Surrogate-model predictions (not simulated directly)

* MnSiO₄(131) surface [No. 65]: ML-r2SCAN r2SCAN E_ad(HCOO) -1.1 eV